Values estimated by a neural network for materials that may not exist (not first-principles results):

ML-r2SCAN+rVV10 with HSE06 band edges predicts that Ir(111) on NaCl(001) (rock salt structure) has an n-type Schottky barrier height of 3.63 eV.
ML-r2SCAN+rVV10 with HSE06 band edges predicts that Na(110) on MgO(110) (rock salt structure) has an n-type Schottky barrier height of 2.39 eV.
ML-r2SCAN+rVV10 with HSE06 band edges predicts that TiAl(101) on SrMoO4(001) has an n-type Schottky barrier height of 0.60 eV.
ML-r2SCAN+rVV10 with HSE06 band edges predicts that Rh(001) on ZrO2(100) (polar orthorhombic hafnia structure) has an n-type Schottky barrier height of 1.98 eV.
ML-r2SCAN+rVV10 with HSE06 band edges gives Pt(001) on CaTiO3(100) an n-type Schottky barrier height of 0.71 eV.
ML-r2SCAN+rVV10 with HSE06 band edges gives Mo(110) on SnO(001) an n-type Schottky barrier height of -0.12 eV.
ML-r2SCAN+rVV10 with HSE06 band edges gives Zr(0001) on CaCO3(10−14) (calcite structure) an n-type Schottky barrier height of 2.39 eV.
ML-r2SCAN+rVV10 with HSE06 band edges predicts that Mo(110) on LaGaO3(010) has an n-type Schottky barrier height of 2.11 eV.
ML-r2SCAN+rVV10 with HSE06 band edges gives Pt(111) on KBr(001) an n-type Schottky barrier height of 3.06 eV.
ML-r2SCAN+rVV10 with HSE06 band edges gives Ba(110) on GeO2(110) (rutile structure) an n-type Schottky barrier height of 0.11 eV.
ML-r2SCAN+rVV10 with HSE06 band edges predicts that Mo(110) on LiTaO3(10−10) has an n-type Schottky barrier height of 0.98 eV.
ML-r2SCAN+rVV10 with HSE06 band edges gives W(110) on YAlO3(001) (orthorhombic perovskite structure) an n-type Schottky barrier height of 3.13 eV.
ML-r2SCAN+rVV10 with HSE06 band edges predicts that Ga(010) on La2SiO5(−101) has an n-type Schottky barrier height of 2.64 eV.
ML-r2SCAN+rVV10 with HSE06 band edges predicts that Au(111) on MgSiN2(100) (β-NaFeO2 structure) has an n-type Schottky barrier height of 3.67 eV.
ML-r2SCAN+rVV10 with HSE06 band edges gives Ir(001) on Si-ended La2SiO5(010) (X1 oxyorthosilicate structure) an n-type Schottky barrier height of 2.91 eV.
ML-r2SCAN+rVV10 with HSE06 band edges predicts that Li(110) on rutile-structured SiO2(110) has an n-type Schottky barrier height of 2.44 eV.